Wherever a method is named below, the value is a machine-learned estimate of what it would give, not a calculation or measurement. Some random noise has been added.

For C at a site normally held by Si at the buried interface of ScIn3-covered SiGe(001) (remark: an idealized interface), the energy of segregation (dopant at the optimal interface site minus dopant in the semiconductor) at the ML-r2SCAN level of theory is about -0.86 eV.
As for Pt(001) on Re-ended ReB2(0001) (rhenium diboride structure) with O at a coverage of 0.55 ML trapped beneath the film (remark: this method has passed no lab check, and failed one on pairs that react), the relaxed adhesion energy (work per area to split the interface, minimized over which surface keeps the impurity) with ML-r2SCAN+rVV10 comes out at 2.3 J/m².
Density functional theory with ML-HSE06 puts the binding energy (separated minus paired, all defects neutral) for a single N interstitial and the C interstitial in adjacent positions in the wurtzite BeO lattice at 3.9 eV.
According to ML-r2SCAN, the segregation energy (negative when the best interface site is more stable than a site inside the semiconductor) for a single Hf interstitial at the interface between Cr3Ga and Si(110) (remark: an idealized interface) equals -3.5 eV.
Question: For an overlayer of Cu(111) on ZrN(110) (rock salt structure) with an amount of S equivalent to 0.36 ML at the buried interface (remark: this method has passed no lab check, and failed one on pairs that react), what is the impurity-modified work of separation in ML-r2SCAN+rVV10? Answer: 1.6 J/m2.
ML-r2SCAN predicts the relaxed work of separation (impurity left on the energetically preferred surface) for the Pd(001)/HfO2(111) (baddeleyite structure) interface with 0.50 ML of N (remark: not checked against measurements) to be 0.2 J/m2.
When the vacancy-dopant cluster In3V in silicon after capturing the Ag_i defect (remark: all defects neutral) is treated with ML-HSE06, the binding energy of the added interstitial is about 1.8 eV.
Going by ML-r2SCAN, the film-substrate work of separation (including relaxation, with the impurity remaining on the surface where it is more stable) for Mo(110)/Mo2C(101) (ζ-Fe2N structure) with Cr at a dose of 1.3e15 cm^-2 between film and substrate (remark: not checked against measurements) should be about 4.9 J/m2.
The interface segregation energy (referenced to the dopant inside the semiconductor, negative if the best interface site attracts it) obtained with ML-r2SCAN for a single Mg atom replacing Si at the junction of Ti3Ir and Si(110) (remark: an idealized interface) is -2.8 eV.
According to ML-HSE06, the defect-defect binding energy for a single N atom replacing Ge and the Au interstitial in adjacent positions in the Ge lattice (remark: all defects neutral) equals 2.03 eV.
Q: What is the ML-r2SCAN+rVV10 relaxed work of separation (cost per unit area of detaching the film, with the impurity on the more favourable face) for Pd(111) on Ta2C(01-12) (anti-CdI2 structure) with 6.6 atoms/nm² of Zr where the two meet (remark: this method has passed no lab check, and failed one on pairs that react)? A: 3.62 J/m2.
For the work of separation after relaxation for a layer of Cr(110) on a substrate of rock salt-type VN(110) with 1.3e15 N atoms per square centimetre sandwiched between them (remark: not checked against measurements), the ML-r2SCAN value is 2.1 J/m².
Within the ML-r2SCAN+rVV10 approximation, the relaxed separation work (lower of the values for leaving the impurity on the film or on the substrate) for Ag(111) bonded to orthorhombic perovskite-type LaGaO3(010) with 6.6e14 B atoms per square centimetre in between (remark: this method failed a lab check: a work of adhesion's change between two substrates) takes the value 1.0 J/m2.
Next is Rh(001)/zircon-type ZrSiO4(101) with a sheet density of 6.8e14 H atoms per cm² between film and substrate (remark: this method failed a lab check: a work of adhesion's change between two substrates), where ML-r2SCAN+rVV10 puts the film-substrate work of separation (including relaxation, with the impurity remaining on the surface where it is more stable) at about 1.6 J/m².
The ML-r2SCAN+rVV10 result for the relaxed work of separation (cost per unit area of detaching the film, with the impurity on the more favourable face) of Pd(111) bonded to anti-CdI2-type Ta2C(01-12) with C at 0.86 monolayer coverage in between (remark: this method has passed no lab check, and failed one on pairs that react) is about 2.7 J/m2.
We consider the Nb(110)/LaOCl(001) (matlockite structure) interface after the addition of an amount of O equivalent to 0.89 ML (remark: this method failed a lab check: a work of adhesion's change between two substrates), for which the ML-r2SCAN+rVV10 relaxed film-substrate work of separation is 0.7 J/m².
The ML-HSE06 result for the neutral-pair binding energy (positive when the pair is more stable than its separate neutral parts) of an interstitial vanadium atom immediately neighbouring substitutional Pd on the Al site in Al2O3 (R-3c) is 3.57 eV.
